Estimates for ideal, clean interfaces

Sr2Ge(010) covered by BaMg2Sb2(0001) by ML-r²SCAN+rVV10 -> interfacial work of separation 1.09 J/m²
Na2PtO2(011) covered by YPt2(111) by ML-r²SCAN+rVV10 (remark: this method failed a lab check: work of separation) -> interfacial work of separation 1.52 J/m²
Sr4As2O(001) covered by Ba2ZrS4(001) by ML-r²SCAN+rVV10 -> interfacial work of separation 1.14 J/m²
AgGaTe2(101) covered by LaGa2(0001) by ML-r²SCAN+rVV10 (remark: this method failed a lab check: work of separation) -> interfacial work of separation 2.04 J/m²
tetragonal PbTiO3(100) covered by Tc(0001) by ML-r²SCAN+rVV10 (remark: this method failed a lab check: work of separation) -> interfacial work of separation 2 J/m²
TlCl(100) covered by CoSi2(110) by ML-r²SCAN+rVV10 (remark: this method failed a lab check: work of separation) -> interfacial work of separation 0.57 J/m²
CaO(100) covered by SrSi6N8(100) by ML-r²SCAN+rVV10 -> interfacial work of separation 1.5 J/m²
Zn(0001) on GeO2(0001) (quartz structure) by ML-r²SCAN+rVV10 (remark: this method failed a lab check: a work of adhesion's change between two substrates) -> interfacial work of separation 0.3 J/m²
I41/amd Mo2N(001) on P4/nmm LaOF(001) by ML-r²SCAN+rVV10 (remark: this method failed a lab check: work of separation) -> interfacial work of separation 1.16 J/m²
P63/mmc Ti(0001) on Pm-3m TmIn3(111) by ML-r²SCAN+rVV10 -> interfacial work of separation 2.93 J/m²
Pt(001) on In2O3(01−12) (corundum structure) by ML-r²SCAN+rVV10 (remark: this method failed a lab check: a work of adhesion's change between two substrates) -> interfacial work of separation 2.15 J/m²
Pnma Nb2C(100) on Fd-3m Fe3O4(111) by ML-r²SCAN+rVV10 -> interfacial work of separation 3.76 J/m²
RuO2(110) covered by ThSe(100) by ML-r²SCAN+rVV10 -> interfacial work of separation 4.22 J/m²
InGaSb2(100) [zincblende (110)] covered by YMg(110) by ML-r²SCAN+rVV10 (remark: this method failed a lab check: work of separation) -> interfacial work of separation 1.69 J/m²
CdP2(100) covered by Ge(110) by ML-r²SCAN+rVV10 -> interfacial work of separation 1.15 J/m²
Fd-3m ZrW2(111) on R-3m SmSI(0001) by ML-r²SCAN+rVV10 (remark: this method failed a lab check: work of separation) -> interfacial work of separation 0.95 J/m²
GaAsO4(01-12) covered by V3Sn(100) by ML-r²SCAN+rVV10 (remark: this method failed a lab check: work of separation) -> interfacial work of separation 2.03 J/m²
Ni(111) covered by CoSi(110) by ML-r²SCAN+rVV10 -> interfacial work of separation 3.82 J/m²
LiTa3O8(110) covered by V2C(110) by ML-r²SCAN+rVV10 (remark: this method failed a lab check: work of separation) -> interfacial work of separation 2.73 J/m²
LiNbO3(11-20) covered by KAuO2(011) by ML-r²SCAN+rVV10 -> interfacial work of separation 0.87 J/m²
AgInSe2(110) covered by ZrC(100) by ML-r²SCAN+rVV10 (remark: this method failed a lab check: work of separation) -> interfacial work of separation 0.85 J/m²
IrO2(101) covered by Pd7Se4(010) by ML-r²SCAN+rVV10 -> interfacial work of separation 1.62 J/m²
ZrTe3(001) covered by Rh(111) by ML-r²SCAN+rVV10 -> interfacial work of separation 1.83 J/m²
Tc(0001) covered by Pb(110) by ML-r²SCAN+rVV10 -> interfacial work of separation 2.32 J/m²
FePd(101) covered by NbPd3(101) by ML-r²SCAN+rVV10 -> interfacial work of separation 3.95 J/m²
BiSe2(100) covered by NbFeSb(110) by ML-r²SCAN+rVV10 -> interfacial work of separation 2.58 J/m²
TiAlN2(001) [rock salt (100)] covered by B13C2(01-15) by ML-r²SCAN+rVV10 -> interfacial work of separation 2.83 J/m²
BeSe(111)A covered by Sm(0001) by ML-r²SCAN+rVV10 (remark: this method failed a lab check: work of separation) -> interfacial work of separation 1.9 J/m²
Fm-3m ScAs(100) on Cmcm CaAg(001) by ML-r²SCAN+rVV10 -> interfacial work of separation 1.31 J/m²
Sc2C(01-11) covered by MoGe2(001) by ML-r²SCAN+rVV10 -> interfacial work of separation 3.81 J/m²
LaLuO3(100) covered by TiSi2(001) [Cmcm] by ML-r²SCAN+rVV10 (remark: this method failed a lab check: work of separation) -> interfacial work of separation 1.65 J/m²
Ga2Te5(100) covered by CaAg(010) by ML-r²SCAN+rVV10 (remark: this method failed a lab check: work of separation) -> interfacial work of separation 1.51 J/m²